- TiN(001) on a CaMoO₄(001) substrate: ML-r2SCAN+rVV10 with HSE06 band edges electron barrier 0.34 eV
- tetragonal Be₂MgLi₃P₃ (space group I4mm, tetragonal): ML-r²SCAN mean lattice thermal conductivity with one isotope of each element at 300 K by the Boltzmann equation in r2SCAN 4.4 W/(m K)
- amorphous Si-Ta-Sr-O-N (cation ratio Si:Ta:Sr = 50:30:20, N/(N+O) = 0.4): an ML model of a learned potential density 4.90 g/cm³
- amorphous Al-Si-Ti-O-N (cation ratio Al:Si:Ti = 48:34:18, N/(N+O) = 0.16): ML-r²SCAN (remark: a learned potential made the glass) formation energy -2.71 eV/atom
- amorphous SiYOx (Si:Y = 96:4): ML-r²SCAN (remark: a learned potential made the glass) formation energy -2.95 eV/atom
- TiC(100)/HfSe₃(001) stack: ML-r2SCAN+rVV10 (remark: this method failed a lab check) work of separation 0.49 J/m²
- monoclinic Hf₂Er₂SrSe₉ (space group C2/c, monoclinic): ML-HSE (remark: 4f levels left out) estimated band gap 1.50 eV
- Hg₀.₁₂₅Zn₀.₈₇₅Se₀.₉₃₇₅Te₀.₀₆₂₅–In₀.₅Al₀.₅As₀.₇₅P₀.₂₅ heterointerface grown on Ge(110): ML-HSE06 with spin–orbit coupling (remark: this method failed a lab check) hole barrier from the first layer into the second -0.41 eV
- ThCu₂P₂(0001)/Ta₃N₅(001) junction: ML-r2SCAN+rVV10 with HSE06 band edges valence offset (film less substrate) 0.93 eV
- orthorhombic AgYLa (010) (space group Cmcm, orthorhombic): ML-r²SCAN surface energy 0.84 J/m2
- hexagonal barium metasilicate (112̄0) (space group P6₃/mmc, hexagonal), from the bulk band edges: ML-r2SCAN+U ionization energy 5.88 eV
- tetragonal zinc tin diphosphide (001) (space group I4̄2d, tetragonal), from the bulk band edges: ML-r²SCAN ionization energy 5.36 eV
- BaYNiSe3 (space group Cmcm), N on Se's site: ML-r2SCAN+rVV10 with HSE06 band edges (remark: further charges may be stable) transition level above valence band (0/-1) 0.50 eV
- FePt6 (space group Cmcm), (111) surface: ML-BEEF-vdW, on RPBE's structures adsorption energy of OH by BEEF-vdW 0.09 eV
- monoclinic BaAu₂S₄O₁₆ (space group C2/m, monoclinic): ML-r²SCAN mean electron mass 11.9 m_e
- BiPSe3 (space group R3c), (11-20) surface, from the bulk band edges: ML-r²SCAN ionization energy 5.50 eV
- orthorhombic W₆Pt₄Ru₆Cu₄Y₃ (space group Pnma, orthorhombic): ML-r²SCAN estimated band gap 0.00 eV
- monoclinic Pd₂In₂Cd₇Gd (space group Cm, monoclinic): ML-r²SCAN plasma frequency 4.16 eV
- rhombohedral AlGaAg₂O₄ (space group R3̄m, rhombohedral): ML-DD-r2SCANH with spin-orbit coupling estimated band gap 2.89 eV
- orthorhombic Cr₃V₃B₈ (110) (space group Pmm2, orthorhombic): ML-r²SCAN surface energy 2.90 J/m2
- amorphous Hf–Ga–Se (26 at.% Hf, 24 at.% Ga and 50 at.% Se): ML-r²SCAN (remark: a learned potential made the glass) static dielectric constant 17.9
- amorphous AsS (atomic ratio As:S = 70:30): ML-r2SCAN+D3 (remark: a learned potential made the glass) estimated gap without tail states 1.54 eV
- amorphous Se58Ta42 oxynitride with 31% N: ML-r²SCAN (remark: a learned potential made the glass) formation energy -1.73 eV/atom
- amorphous Ta45Ge29Si21W5 oxide: ML-r2SCAN+rVV10 (remark: a learned potential made the glass) density 5.29 g/cm³